Output of a DFT surrogate for real and hypothetical materials (not first-principles results).

ML-r²SCAN run on Ba₄HfIr₂O₁₀ (Cmc2₁) finished: universal anisotropic index = 0.39
ML-r²SCAN run on ScGeAsO₆ (P4₂nm) finished: universal anisotropic index = 1.16
ML-r²SCAN run on TaAl₃VC₂N₂ (Cm) finished: universal anisotropic index = 0.36
ML-r²SCAN run on CaPtTeO6 (P312) finished: universal anisotropic index = 0.87
ML-r²SCAN run on Zn₃Cd₄Rh₃ (P6̄m2) finished: universal anisotropic index = 0.259
ML-r²SCAN run on CaPt₆Ga₄ (P6̄m2) finished: universal anisotropic index = 0.110
ML-r²SCAN run on MgPt₁₂In₃ (P4/mmm) finished: universal anisotropic index = 0.37
ML-r²SCAN run on Hf₃GaC (Pm3̄m) finished: universal anisotropic index = 0.47
ML-r²SCAN run on Y₃AgSiS₇ (P6₃) finished: universal anisotropic index = 0.32
ML-r²SCAN run on WCrGaN (P6̄m2) finished: universal anisotropic index = 0.138
ML-r²SCAN run on Ti₄PdAg (P4/mmm) finished: universal anisotropic index = 1.76
ML-r²SCAN run on Mg₃Ru₂Ga₃ (P6̄2m) finished: universal anisotropic index = 1.49
ML-r²SCAN+rVV10 run on In4SiSe4 (Pa-3) finished: universal anisotropic index = 0.35
ML-r²SCAN run on La₂Mg₇ (P3̄m1) finished: universal anisotropic index = 1.18
ML-r²SCAN+rVV10 run on LaGaTe₃ (C2/m) finished: universal anisotropic index = 0.98
ML-r²SCAN run on CaLaIn₆ (P4/mmm) finished: universal anisotropic index = 0.087